## LiAuI₄O₁₂ (2L)
ML-r2SCAN+rVV10 results
remark: this method failed a lab check
W_sep: 0.64 J m-2

## Hg₂Al₂Se₅ (2L)
ML-r2SCAN+rVV10 results
remark: this method failed a lab check
W_sep: 0.29 J m-2

## MnAs₂S₆ (2L)
ML-r2SCAN+rVV10 results
remark: this method failed a lab check
W_sep: 0.26 J m-2

## SiSb (2L)
ML-r2SCAN+rVV10 results
remark: this method failed a lab check
W_sep: 0.28 J m-2

## PuSe₃ (2L)
ML-r2SCAN+rVV10 results
remark: this method failed a lab check
W_sep: 0.35 J m-2

## TaO(OH)₂ (2L)
ML-r2SCAN+rVV10 results
remark: this method failed a lab check
W_sep: 0.82 J m-2

## bilayer RhBr3
ML-r2SCAN+rVV10 results
remark: this method failed a lab check
W_sep: 0.23 J m-2

## Bi₂TeSe₂ (2L)
ML-r2SCAN+rVV10 results
remark: this method failed a lab check
W_sep: 0.29 J m-2

## PtTeSe (2L)
ML-r2SCAN+rVV10 results
remark: this method failed a lab check
W_sep: 0.39 J m-2

## bilayer CdPb2O2Cl2
ML-r2SCAN+rVV10 results
remark: this method failed a lab check
W_sep: 0.36 J m-2

## bilayer NbTe2 (group 160)
ML-r2SCAN+rVV10 results
remark: this method failed a lab check
W_sep: 0.45 J m-2

## CuSeO₃(H₂O) (2L)
ML-r2SCAN+rVV10 results
remark: this method failed a lab check
W_sep: 0.39 J m-2

## La₂GeI₂ (2L)
ML-r2SCAN+rVV10 results
remark: this method failed a lab check
W_sep: 0.20 J m-2

## WS₂ (2L)
ML-r2SCAN+rVV10 results
remark: this method failed a lab check
W_sep: 0.34 J m-2

## bilayer ThTe2
ML-r2SCAN+rVV10 results
remark: this method failed a lab check
W_sep: 0.26 J m-2

## BiTe₂ (2L)
ML-r2SCAN+rVV10 results
remark: this method failed a lab check
W_sep: 0.35 J m-2